# Machine-learning estimates for known or invented materials

Bi6TeO12 [P-1, no. 2] by ML-r²SCAN+U and HSE06 → electronic permittivity 5.15
TaRh3/ZnTe(110) interface by ML-r²SCAN with HSE06 band edges (remark: this method failed a lab check) → electron barrier 1.09 eV
Mg3Ru5P4(11-1) [Pm, no. 6] by ML-r2SCAN → work function 4.18 eV
CuZn(110) bonded to ScN(001) by ML-r²SCAN+rVV10 (remark: this method failed a lab check) → work of separation 1.30 J/m²